crystal  method  remark  density [g/cm³]
amorphous Ge–Si–Te–Se (41 at.% Ge, 14 at.% Si, 14 at.% Te and 31 at.% Se)  ML-r2SCAN+rVV10  a learned potential made the glass  4.58
amorphous Zr76Si24 oxynitride with 41% N  ML-r2SCAN+rVV10  a learned potential made the glass  5.01
amorphous ZnZrO$_x$ (Zn:Zr = 87:13)  ML-r2SCAN+rVV10  a learned potential made the glass  5.53
Ni–Ge–P glass (77 at.% Ni, 3 at.% Ge and 20 at.% P)  ML-r2SCAN  a learned potential made the glass  8.14
amorphous Ge$_{0.71}$Zn$_{0.29}$O$_x$  ML-r2SCAN+rVV10  a learned potential made the glass  4.41
amorphous Ge–Si–As–S (17 at.% Ge, 19 at.% Si, 11 at.% As and 53 at.% S)  ML-r2SCAN+rVV10  a learned potential made the glass  2.72
amorphous titanium barium oxynitride (Ti$_{0.67}$Ba$_{0.33}$O$_{1.364}$N$_{0.204}$)  ML-r2SCAN+rVV10  a learned potential made the glass  4.53
amorphous Ge–As–Te (4 at.% Ge, 12 at.% As and 84 at.% Te)  ML-r2SCAN+rVV10  a learned potential made the glass  5.59
amorphous In–Te–Se–S (8 at.% In, 72 at.% Te, 5 at.% Se and 15 at.% S)  ML-r2SCAN+rVV10  a learned potential made the glass  5.39
amorphous magnesium silicon oxynitride (Mg$_{0.82}$Si$_{0.18}$O$_{0.554}$N$_{0.418}$)  ML-r2SCAN+rVV10  a learned potential made the glass  2.86
Ca–La–Zr glass (50 at.% Ca, 26 at.% La and 24 at.% Zr)  ML-r2SCAN  a learned potential made the glass  3.49
amorphous Sc74Al26 oxide  ML-r2SCAN+rVV10  a learned potential made the glass  3.68
amorphous InWGaO$_x$ (In:W:Ga = 90:7:3)  ML-r2SCAN+rVV10  a learned potential made the glass  6.92
amorphous In59Fe39Sn2 oxide  ML-r2SCAN+rVV10  a learned potential made the glass  6.35
amorphous BTiO$_x$ (B:Ti = 77:23)  ML-r2SCAN+rVV10  a learned potential made the glass  2.36
amorphous Al51Ba32La17 oxynitride with 18% N  ML-r2SCAN+rVV10  a learned potential made the glass  4.66